IrO2 on c-BN(001); ML-r²SCAN; interfacial energy per unit area (γ_int) -1.76 J m⁻²